Properties predicted by machine learning for real and hypothetical materials (not simulated directly).

When CdS₀.₆₂₅Se₀.₃₇₅/GaAs on a (110) InAs substrate is calculated with ML-HSE06 with spin–orbit coupling (remark: this method failed a lab check), the conduction band offset ΔEc (positive if lower in CdS₀.₆₂₅Se₀.₃₇₅) is -0.25 eV. We ran ML-HSE06 with spin–orbit coupling on Al0.625Ga0.375As0.8125Sb0.1875/AlAs on InP(001) (remark: this method failed a lab check) and found that its conduction band offset ΔEc (positive if lower in Al₀.₆₂₅Ga₀.₃₇₅As₀.₈₁₂₅Sb₀.₁₈₇₅) is -0.21 eV. When In₀.₃₇₅Al₀.₆₂₅P₀.₉₃₇₅Sb₀.₀₆₂₅/ZnSe₀.₆₈₇₅Te₀.₃₁₂₅ on a (001) Zn₀.₁₈₇₅Mg₀.₈₁₂₅S substrate is calculated with ML-HSE06 with spin–orbit coupling (remark: this method failed a lab check), the conduction band offset ΔEc (positive if lower in In₀.₃₇₅Al₀.₆₂₅P₀.₉₃₇₅Sb₀.₀₆₂₅) is 0.15 eV. We ran ML-HSE06 with spin–orbit coupling on AlSb/In₀.₅₆₂₅Al₀.₄₃₇₅As on a (001) InAs₀.₆₈₇₅P₀.₃₁₂₅ substrate (remark: this method failed a lab check) and found that its conduction band offset ΔEc (positive if lower in AlSb) is -0.73 eV. We ran ML-HSE06 with spin–orbit coupling on AlAs₀.₃₁₂₅Sb₀.₆₈₇₅/Hg₀.₁₂₅Mg₀.₈₇₅S on a (001) ZnSe substrate (remark: this method failed a lab check) and found that its conduction band offset ΔEc (positive if lower in AlAs₀.₃₁₂₅Sb₀.₆₈₇₅) is -0.11 eV. When In0.1875Ga0.8125P/InP on In0.375Al0.625As(001) is calculated with ML-HSE06 with spin–orbit coupling (remark: this method failed a lab check), the conduction band offset ΔEc (positive if lower in In₀.₁₈₇₅Ga₀.₈₁₂₅P) is -0.21 eV. When In0.8125Ga0.1875P/Al0.6875Ga0.3125As0.4375Sb0.5625 on InP(001) is calculated with ML-HSE06 with spin–orbit coupling (remark: this method failed a lab check), the conduction band offset ΔEc (positive if lower in In₀.₈₁₂₅Ga₀.₁₈₇₅P) is 0.69 eV. We ran ML-HSE06 with spin–orbit coupling on ZnSe/Zn₀.₁₂₅Mg₀.₈₇₅S on a (001) ZnSe substrate (remark: this method failed a lab check) and found that its conduction band offset ΔEc (positive if lower in ZnSe) is 0.48 eV. When Zn₀.₂₅Mg₀.₇₅Se/Cd₀.₁₈₇₅Mg₀.₈₁₂₅Se₀.₇₅Te₀.₂₅ on a (001) Zn₀.₆₂₅Cd₀.₃₇₅Se substrate is calculated with ML-HSE06 with spin–orbit coupling (remark: this method failed a lab check), the conduction band offset ΔEc (positive if lower in Zn₀.₂₅Mg₀.₇₅Se) is -0.05 eV. When In₀.₁₈₇₅Al₀.₃₁₂₅Ga₀.₅As/In₀.₃₇₅Al₀.₅Ga₀.₁₂₅As on a (001) GaSb substrate is calculated with ML-HSE06 with spin–orbit coupling (remark: this method failed a lab check), the conduction band offset ΔEc (positive if lower in In₀.₁₈₇₅Al₀.₃₁₂₅Ga₀.₅As) is 0.14 eV. We ran ML-HSE06 with spin–orbit coupling on Al₀.₅₆₂₅In₀.₄₃₇₅As/InAs₀.₇₅P₀.₂₅ on a (001) GaSb substrate (remark: this method failed a lab check) and found that its conduction band offset ΔEc (positive if lower in Al₀.₅₆₂₅In₀.₄₃₇₅As) is -0.59 eV. When In₀.₇₅Al₀.₂₅P/AlAs₀.₄₃₇₅Sb₀.₅₆₂₅ on a (001) InP substrate is calculated with ML-HSE06 with spin–orbit coupling (remark: this method failed a lab check), the conduction band offset ΔEc (positive if lower in In₀.₇₅Al₀.₂₅P) is 0.30 eV. When In₀.₂₅Al₀.₀₆₂₅Ga₀.₆₈₇₅As/InAs₀.₃₇₅P₀.₆₂₅ on a (001) In₀.₅Al₀.₅As substrate is calculated with ML-HSE06 with spin–orbit coupling (remark: this method failed a lab check), the conduction band offset ΔEc (positive if lower in In₀.₂₅Al₀.₀₆₂₅Ga₀.₆₈₇₅As) is 0.00 eV. When CdSe0.1875Te0.8125/Zn0.4375Cd0.0625Mg0.5Te on CdTe(001) is calculated with ML-HSE06 with spin–orbit coupling (remark: this method failed a lab check), the conduction band offset ΔEc (positive if lower in CdSe₀.₁₈₇₅Te₀.₈₁₂₅) is 0.84 eV. When CdS/Zn0.875Cd0.125S0.5Se0.375Te0.125 on GaAs(110) is calculated with ML-HSE06 with spin–orbit coupling (remark: this method failed a lab check), the conduction band offset ΔEc (positive if lower in CdS) is 0.61 eV. We ran ML-HSE06 with spin–orbit coupling on In₀.₁₂₅Ga₀.₈₇₅P/ZnSe on a (001) GaAs substrate (remark: this method failed a lab check) and found that its conduction band offset ΔEc (positive if lower in In₀.₁₂₅Ga₀.₈₇₅P) is -0.06 eV.